ZnH23C28N5O7 (C2) | ML-r2SCAN+rVV10 | universal anisotropy factor A$_U$ 4.6
orthorhombic Co$_2$(VO$_4$)(OH) (Pnnm, no. 58) | ML-r2SCAN+U and HSE06 | total infrared intensity 7403 km/mol